This document contains no calculations or measurements, only machine-learned estimates of what each named method would give. Some random noise has been added.

For reference, the ML-predicted HSE06 binding energy (positive if they attract) (between neutral defects) for a defect pair of a C atom occupying an As lattice site and a Hf atom occupying an Al lattice site in AlAs (aluminum arsenide) is 2.5 eV.
The ML-predicted HSE06 number for the E_bind for neutral defects (positive means attraction) of a Cl–Br defect pair (ClO–BrO) in cubic Sc₂O₃ is about -0.25 eV.
Our ML-predicted HSE06 estimate of the binding energy (positive if they attract) (between neutral defects) for a complex of Cl incorporated on the O sublattice and B in an interstitial position in fluorite ceric oxide is 0.06 eV.
In the ML-predicted HSE06 description of substitutional C on the Ti site adjacent to substitutional vanadium on the Ti site in anatase (titanium dioxide), the binding energy Eb (positive means attraction) for neutral pair from neutral constituents is 0.93 eV.
The ML-predicted r²SCAN+rVV10 number for the relaxed work of separation (cost per unit area of detaching the film, with the impurity on the more favourable face) of Zn(0001) in contact with AlF<sub>3</sub>(11-20) across an interface containing C at 0.21 monolayer coverage (remark: this method failed a lab check: a work of adhesion's change between two substrates) is about 0.44 J/m^2.
Method: ML-predicted HSE06; property: binding energy (positive if they attract) (between neutral defects); structure: Te on the S site complexed with Sb on the S site in tungstenite (tungsten disulphide) (P6<sub>3</sub>/mmc); value: -0.26 eV.
With ML-predicted r²SCAN, the dopant segregation energy for an interstitial Hf atom at the plane of contact between NiGe and Si(110) (remark: an idealized interface) is -2.7 eV.
According to ML-predicted r²SCAN+rVV10, the relaxed film-substrate work of separation for Rh(001) on MoN(10-11) with 5.8 atoms/nm² of Cl where the two meet (remark: this method has passed no lab check, and failed one on pairs that react) equals 0.90 J/m^2.
The ML-predicted HSE06 prediction for the binding energy (> 0 is attractive) for neutral defects of Al on Ge's site next to S on Ge's site in zinc-blende SiGe (F-43m, an ordered alloy) is 1.1 eV.
ML-predicted HSE06 binding energy (positive if they attract) (between neutral defects) for the V_O–C_O center in cassiterite (tin dioxide): 1.2 eV.
With ML-predicted HSE06, the pairing energy (isolated defects minus complex) for neutral defects for a vacancy of N next to Mn on B's site in h-BN (P63/mmc) is about 3.1 eV.
For MoN(0001) covered first with Al at 7.0 atoms per nm² and then with Sn(100) (remark: this method has passed no lab check, and failed one on pairs that react), the ML-predicted r²SCAN+rVV10 relaxed separation work is 1.5 J/m^2.
